These calculated values have been blurred a little, so none is exact

Task: estimate the approximate HSE06 result for carbon on the aluminum site next to gallium in place of one aluminum atom in alpha-Al2O3 in R-3c (remark: C_Al–Ga_Al(-1) has rearranged away from the named sites).
Answer: thermodynamic +1/-1 level above the valence band 4.99 eV